Properties predicted by machine learning for real and hypothetical materials (not simulated directly).

With ML-PBEsol with spin–orbit coupling, we obtain for Sc5RhAl4 in P-6m2 an intrinsic resistivity at 300 K of 42.3 micro-ohm cm.

Calculations on Mo3Ge2 in Cmce with ML-DFT (r2SCAN) yield an intrinsic resistivity at 300 K of 74 micro-ohm cm.

Calculations on Y2ScPd2 in P63/mmc with ML-DFT (PBEsol) yield an intrinsic resistivity at 300 K of 91 micro-ohm cm.

With ML-DFT (r2SCAN), we obtain for Au3AlSi4 in R-3m an intrinsic resistivity at 300 K of 24.2 micro-ohm cm.

Calculations on La5ZnTe4 in I4/m with ML-DFT (r2SCAN) yield an intrinsic resistivity at 300 K of 66 micro-ohm cm.

Calculations on TiPd5Sb in P4/mmm with ML-DFT (r2SCAN) yield an intrinsic resistivity at 300 K of 37.9 micro-ohm cm.

With ML-DFT (r2SCAN), we obtain for Nb5Ga3B in P6_3/mcm an intrinsic resistivity at 300 K of 49 micro-ohm cm.

With ML-PBEsol with spin–orbit coupling, we obtain for Pd14InBi in P4/mmm an intrinsic resistivity at 300 K of 24.1 micro-ohm cm.

Calculations on Zr4CoAl in P4/mmm with ML-DFT (PBEsol) yield an intrinsic resistivity at 300 K of 50 micro-ohm cm.

With ML-DFT (r2SCAN), we obtain for Ta3Ti6Pt2N3O9 in Pmm2 an intrinsic resistivity at 300 K of 32.9 micro-ohm cm.

With ML-DFT (r2SCAN), we obtain for Co3Zn3C in Fd-3m an intrinsic resistivity at 300 K of 58 micro-ohm cm.

Calculations on ScCoB2W in Iba2 with ML-PBEsol with spin–orbit coupling yield an intrinsic resistivity at 300 K of 32.1 micro-ohm cm.

With ML-DFT (r2SCAN), we obtain for CaLa3Fe in Pm-3m an intrinsic resistivity at 300 K of 79 micro-ohm cm.

Calculations on Zr2PtBeB5 in P4/mmm with ML-DFT (r2SCAN) yield an intrinsic resistivity at 300 K of 24.9 micro-ohm cm.

With ML-DFT (r2SCAN), we obtain for HoNiV in P-62m an intrinsic resistivity at 300 K of 136 micro-ohm cm.

Calculations on Ca2OGa4Ge2 in I4/mmm with ML-DFT (r2SCAN) yield an intrinsic resistivity at 300 K of 45.2 micro-ohm cm.